| crystal | space group | case | theory | remark | result |
|---|---|---|---|---|---|
| interface of In0.5Ga0.5As0.9375Sb0.0625 with AlP (substrate: GaAs0.5Sb0.5(001)) | - | - | ML-HSE06 + SOC | this method failed a lab check | hole barrier from the first layer into the second 0.7 eV |
| In0.5Al0.5As/AlAs on GaAs(001) | - | - | ML-HSE06 + SOC | this method failed a lab check | hole barrier from the first layer into the second 0.5 eV |
| Ce2N2Te | No. 164 | (0001) face, from the bulk band edges | ML-r²SCAN | - | ionization potential 5.8 eV |
| Sr2Sc2O5 | No. 143 | - | ML-r²SCAN | - | hole mass 3 m_e |